Estimates, from a fitted model

For each compound: ML-estimated band gap [electronvolts]; ML-estimated atomic volume [Å³]; ML-estimated thermal conductivity k [W/(m K)]; ML-estimated formation enthalpy [eV/atom]; ML-estimated incompressibility [GPa]
AgAs$_{4}$NdO$_{12}$: 3.58 13.79 1.99 -1.73 78
In0.91B0.09P: 1.37 23.9 8.6 -0.29 75
CdCl$_{2}$O$_{6}$: 6.60 15.20 1.65 -0.38 21.0
Cs2VB3O8 (P21/c): 2.72 15.28 1.73 -2.56 35.0
LiPSr: 2.10 22.0 3.54 -1.11 46.4
Ge$_{3}$O$_{8}$Sb$_{2}$ (I4$_{1}$/a): 3.79 14.99 2.79 -1.69 44.1
CrFeO$_{4}$: 1.16 12.28 5.3 -1.72 70
Al$_{0.4}$Bi$_{1.6}$O$_{3}$: 3.03 14.86 1.29 -1.65 78